Surrogate-model predictions

compound; space group; system; functional; remark; result
monoclinic zirconia; P2_1/c, monoclinic; Zr-site Be next to Zr-site Be; ML-DFT-HSE06; -; E_bind ((Be_Zr-Be_Zr)^{1-} from Be_Zr^{1-} + Be_Zr^{0}, positive if bound) 1.61 eV
B1 magnesium oxide; -; interstitial Ni next to Mg-site P; ML-predicted DFT-HSE06; shallow levels aren't counted; ε(3-/2-) − Ev 6.45 eV
orthorhombic hafnium oxide; Pca2_1, orthorhombic; interstitial Fe next to interstitial Cu; ML-predicted DFT-HSE06; -; E_bind ((Cu_i-Fe_i)^{5+} from Cu_i^{2+} + Fe_i^{3+}, positive if bound) -0.86 eV
alpha-alumina; -; interstitial Fe next to Al-site Ni; ML-DFT-HSE06; shallow levels aren't counted; Ec − ε(0/1+) 4.4 eV
wurtzite aluminum nitride; P6_3mc, hexagonal; N-site P next to Al-site K; ML-estimated DFT-HSE06; -; E_bind ((K_Al-P_N)^{3+} from K_Al^{1+} + P_N^{2+}, positive if bound) 3.75 eV
GaN; P63mc; O migration by the vacancy mechanism, wurtzite, on N's site, paired with a vacancy of N, charge +4; ML-predicted DFT-HSE06; -; migration barrier 2.58 eV
rhombohedral yttrium oxyfluoride; R-3m, rhombohedral; vanadium interstitial migration, charge state +2; surrogate DFT-HSE06; -; migration barrier 2.05 eV
α-tin monoxide; -; Sn-site Ta next to Sn-site Na; estimated DFT-HSE06; -; E_bind ((Na_Sn-Ta_Sn)^{0} from Na_Sn^{1-} + Ta_Sn^{1+}, positive if bound) 0.31 eV
4H-silicon carbide; -; C-site O next to Si-site Cl; ML-estimated DFT-HSE06; -; E_bind ((Cl_Si-O_C)^{1+} from Cl_Si^{0} + O_C^{1+}, positive if bound) 3.3 eV
diamond-cubic germanium; Fd-3m, cubic; Br interstitial migration, charge state -1; ML-estimated DFT-r2SCAN; -; migration barrier 1.17 eV
β-gallium oxide; C2/m, monoclinic; interstitial H next to Ga-site Mo; ML-estimated DFT-HSE06; -; E_bind ((Mo_Ga-H_i)^{1+} from Mo_Ga^{0} + H_i^{1+}, positive if bound) 0.1 eV
hexagonal lanthanum oxide; P-3m1, trigonal; Zr interstitial migration, charge state +4; ML-DFT-r2SCAN; -; migration barrier 1.68 eV
2H-MoS2; P63/mmc; Hf on Mo's site next to O on S's site; ML-DFT-HSE06; shallow levels aren't counted; ε(1-/0) − Ev 0.21 eV
quartz (silica); P3_221, trigonal; interstitial K next to interstitial K; surrogate DFT-HSE06; -; E_bind (Fermi energy at mid-gap, positive if bound) -0.95 eV
cubic calcium fluoride; -; interstitial Cu next to F-site I; surrogate DFT-HSE06; -; E_bind ((I_F-Cu_i)^{3+} from I_F^{1+} + Cu_i^{2+}, positive if bound) -0.18 eV
zinc-blende gallium arsenide; F-43m, cubic; As-site Si next to Ga-site Ni; ML-estimated DFT-HSE06; -; E_bind (neutral pair from neutral constituents, positive if bound) 0.28 eV
zinc-blende GaSb; F-43m; B on Ga's site next to Cl on Sb's site; ML-DFT-HSE06; -; E_bind ((B_Ga-Cl_Sb)^{2+} from B_Ga^{0} + Cl_Sb^{2+}, positive if bound) -0.01 eV
zinc-blende indium phosphide; -; In-site Ge next to In-site Ca; ML-DFT-HSE06; -; E_bind (neutral pair from neutral constituents, positive if bound) 1.72 eV
beta-silicon nitride; P6_3/m, hexagonal; Si on the N site next to N-site Br; ML-predicted DFT-HSE06; -; E_bind ((Br_N-Si_N)^{1+} from Br_N^{2+} + Si_N^{1-}, positive if bound) 1.65 eV
monoclinic IGZO; P2/m, monoclinic; interstitial H next to interstitial Fe, an ordered alloy; estimated DFT-HSE06; -; E_bind (Fermi energy at the valence band edge, positive if bound) -0.94 eV
cubic boron nitride; F-43m, cubic; B-site Sc next to N-site S; surrogate DFT-HSE06; -; E_bind ((S_N-Sc_B)^{0} from S_N^{1+} + Sc_B^{0} + e⁻, positive if bound) -0.21 eV
tetragonal rutile tin dioxide; -; interstitial N next to O-site C; ML-DFT-HSE06; -; E_bind (neutral pair from neutral constituents, positive if bound) 3.02 eV
monoclinic HZO; Pc, monoclinic; Hf-site Mn next to Hf-site Al, an ordered alloy; surrogate DFT-HSE06; shallow levels aren't counted; ε(1+/2+) − Ev 0.6 eV
2H-WS2; P63/mmc; La on W's site next to Sn on W's site; ML-DFT-HSE06; -; E_bind ((La_W-Sn_W)^{0} from La_W^{0} + Sn_W^{0}, positive if bound) 0.81 eV